Estimated by a model fitted to DFT

* cubic SmRh (100) grown on orthorhombic zirconia (100): estimated r2SCAN+rVV10 (remark: this method failed a lab check: work of separation) work of separation (WoS) 2.3 J m-2
* orthorhombic platinum silicide (100) grown on cubic aluminum phosphide (110): estimated r2SCAN+rVV10 (remark: this method failed a lab check: work of separation) work of separation (WoS) 1.7 J m-2
* rhombohedral molybdenum diboride (10-14) grown on tetragonal titanium aluminide (001): estimated r2SCAN+rVV10 work of separation (WoS) 5.5 J m-2
* cubic thallium chloride (110) grown on orthorhombic strontium hydride (100): estimated r2SCAN+rVV10 work of separation (WoS) 0.7 J m-2